HfSnN₂ (R3̄m, No. 166) | ML-DFT-HSE06 (remark: without LO-TO splitting) | highest phonon wavenumber at q = 0 (without LO–TO splitting) 601 cm⁻¹
Sr2CaMg15N12 (P-1) | ML-DFT-r2SCAN (remark: without LO-TO splitting) | highest phonon wavenumber at q = 0 (without LO–TO splitting) 653 cm⁻¹
Ba₂Sr₂Ca₄Si₂Se₁₁ (P2₁/c, No. 14) | ML-r2SCAN+rVV10 (remark: without LO-TO splitting) | highest phonon wavenumber at q = 0 (without LO–TO splitting) 461 cm⁻¹
Ac₆La₄Ge₂Mo₅O₃₄ (I4̄2m, No. 121) | ML-DFT-r2SCAN (remark: without LO-TO splitting) | highest phonon wavenumber at q = 0 (without LO–TO splitting) 904 cm⁻¹